Estimates, from a fitted model

# ML-estimated energy gap [electron volts]; ML-estimated static permittivity; ML-estimated volume per atom V₀ [Å³]
Sr2PrAsS6 is 2.30, 14.3, 24.7
AlAgSe1.84O0.16 is 2.55, 8.5, 23.2
CoCl1.8I0.2 is 3.76, 5.4, 22.8
Rb4In0.75Au0.25SbCl12 is 2.39, 6.2, 29.6
Mo3Se4Cl is 1.11, 13.2, 20.6
Bi1.98Sr0.02Se3 is 0.34, 94, 28.5
orthorhombic CaMnS3 (No. 62) is 1.46, 14.5, 20.4
Pb2.59Ge0.41O4 is 2.75, 23.2, 17.45